Approximate values from a learned model for materials that may not exist

According to ML-DFT (r2SCAN), Pb$_{4}$Ir$_{2}$Al$_{3}$ intermetallic (space group C2/m, monoclinic) has a predicted band gap E$_{g}$ of 0.00 eV.
At the ML-DFT-PBEsol level, Ni$_{2}$PtSi (nickel platinum silicide) (space group P2/c, monoclinic) shows a predicted band gap E$_{g}$ of 0.00 eV.